{"compound": "Ti3GeO8", "space_group": "C222", "system": "Co on O's site, in the growth that favours it most", "method": "ML-r2SCAN with HSE06 band edges", "remark": "further charges may be stable", "defect formation energy ΔHD,q (q = +2, EF = EV) [eV]": -3.03}